Estimated by a model fitted to DFT

At the surrogate HSE06 hybrid DFT level, a Mn–Na defect pair (Mn_Al–Na_Al) in wurtzite aluminium nitride (P63mc) shows a binding energy of the complex ((Mn_Al-Na_Al)^{0} formed from Mn_Al^{+} + Na_Al^{-}, positive if bound) of 1.51 eV. According to ML-estimated HSE06 hybrid DFT, a B–P defect pair (B_Sc–P_Sc) in cubic scandium sesquioxide has a binding energy of the complex ((B_Sc-P_Sc)^{4-} formed from B_Sc^{2-} + P_Sc^{2-}, positive if bound) of 1.21 eV. According to surrogate HSE06 hybrid DFT, a Ca–Zr defect pair (Ca_Ga–Zr_Ga) in wurtzite gallium mononitride has a binding energy of the complex ((Ca_Ga-Zr_Ga)^{0} formed from Ca_Ga^{-} + Zr_Ga^{+}, positive if bound) of 0.56 eV. According to estimated HSE06 hybrid DFT, Si on Al's site next to interstitial N in α-Al2O3 (R-3c) has a binding energy of the complex ((Si_Al-N_i)^{3+} formed from Si_Al^{+} + N_i^{2+}, positive if bound) of -0.61 eV. At the ML-HSE06 hybrid DFT level, a Li–Li defect pair (Li_Ti–Li_i) in anatase titanium(IV) oxide shows a binding energy of the complex ((Li_Ti-Li_i)^{2-} formed from Li_Ti^{3-} + Li_i^{+}, positive if bound) of 0.78 eV. According to ML-estimated HSE06 hybrid DFT, a Sb–Sn defect pair (Sb_Zr–Sn_Zr) in monoclinic zirconium(IV) oxide (P21/c) has a binding energy of the complex (neutral defects, positive if bound) of 0.08 eV. At the surrogate HSE06 hybrid DFT level, an In–Si defect pair (In_Zr–Si_Hf) in HfZrO4 (hafnium zirconate) (Pc) (chemically ordered alloy) shows a binding energy of the complex ((In_Zr-Si_Hf)^{+} formed from In_Zr^{0} + Si_Hf^{+}, positive if bound) of 0.46 eV. At the estimated HSE06 hybrid DFT level, a Sr–Fe defect pair (Sr_Ga–Fe_i) in zincblende gallium monophosphide (F-43m) shows a binding energy of the complex ((Sr_Ga-Fe_i)^{+} formed from Sr_Ga^{0} + Fe_i^{+}, positive if bound) of 0.57 eV. At the estimated HSE06 hybrid DFT level, an Au–Cl defect pair (Au_C–Cl_C) in β-carborundum shows a binding energy of the complex (EF at the CBM, positive if bound) of 2.39 eV. At the ML-HSE06 hybrid DFT level, a Sn–Be defect pair (Sn_Hf–Be_i) in baddeleyite-type hafnium(IV) oxide shows a binding energy of the complex ((Sn_Hf-Be_i)^{0} formed from Sn_Hf^{0} + Be_i^{0}, positive if bound) of 1.25 eV. According to ML-predicted HSE06 hybrid DFT, a Sr–O defect pair (Sr_In–O_i) in bixbyite diindium trioxide (Ia-3) has a binding energy of the complex (EF at the CBM, positive if bound) of 0.16 eV. According to estimated HSE06 hybrid DFT, a N–Zn defect pair (N_O–Zn_Be) in wurtzite beryllium monoxide (P63mc) has a binding energy of the complex (EF at the CBM, positive if bound) of -0.96 eV. At the ML-estimated HSE06 hybrid DFT level, C on Ga's site next to Cu on Ga's site in zinc-blende GaAs (F-43m) shows a binding energy of the complex ((C_Ga-Cu_Ga)^{0} formed from C_Ga^{+} + Cu_Ga^{-}, positive if bound) of 0.55 eV. At the surrogate HSE06 hybrid DFT level, a Ge–La defect pair (Ge_Sn–La_Sn) in alpha-tin(II) oxide (P4/nmm) shows a binding energy of the complex ((Ge_Sn-La_Sn)^{-} formed from Ge_Sn^{0} + La_Sn^{-}, positive if bound) of 0.16 eV. At the surrogate HSE06 hybrid DFT level, a C–C defect pair (C_i–C_i) in beta-trisilicon tetranitride shows a binding energy of the complex ((C_i-C_i)^{0} formed from C_i^{0} + C_i^{0}, positive if bound) of 3.68 eV. At the ML-HSE06 hybrid DFT level, O on Mg's site next to S on O's site in MgO (Fm-3m) shows a binding energy of the complex ((O_Mg-S_O)^{4-} formed from O_Mg^{4-} + S_O^{0}, positive if bound) of 2.12 eV. According to ML-estimated HSE06 hybrid DFT, a K–N defect pair (K_i–N_i) in zincblende SiGe (F-43m) (chemically ordered alloy) has a binding energy of the complex ((K_i-N_i)^{0} formed from K_i^{+} + N_i^{-}, positive if bound) of 0.88 eV. At the ML-HSE06 hybrid DFT level, a Mn–Nb defect pair (Mn_Ga–Nb_Ga) in beta-gallium sesquioxide shows a binding energy of the complex ((Mn_Ga-Nb_Ga)^{3+} formed from Mn_Ga^{+} + Nb_Ga^{2+}, positive if bound) of -0.54 eV. At the ML-HSE06 hybrid DFT level, Al on Si's site next to interstitial C in HfSiO4 (I41/amd) shows a binding energy of the complex ((Al_Si-C_i)^{+} formed from Al_Si^{-} + C_i^{2+}, positive if bound) of 1.4 eV. According to surrogate HSE06 hybrid DFT, the Sc–vacancy pair (Sc_Si–V_Si) in diamond cubic elemental silicon (Fd-3m) has a binding energy of the complex (EF at midgap, positive if bound) of 2.26 eV. According to surrogate HSE06 hybrid DFT, a Fe–B defect pair (Fe_B–B_i) in h-boron nitride (P63/mmc) has a binding energy of the complex (neutral defects, positive if bound) of 3.73 eV. At the ML-HSE06 hybrid DFT level, Na on Cu's site next to Ta on Cu's site in Cu2O (Pn-3m) shows a binding energy of the complex (EF at midgap, positive if bound) of 0.26 eV. At the surrogate HSE06 hybrid DFT level, Zr on Mo's site next to a vacancy of Mo in 2H-MoS2 (P63/mmc) shows a binding energy of the complex ((Zr_Mo-V_Mo)^{0} formed from Zr_Mo^{2-} + V_Mo^{0} + 2 h⁺, positive if bound) of 1.1 eV. According to ML-estimated HSE06 hybrid DFT, F on O's site next to K on Si's site in α-quartz SiO2 (P3221) has a binding energy of the complex ((F_O-K_Si)^{0} formed from F_O^{+} + K_Si^{-}, positive if bound) of 3.75 eV.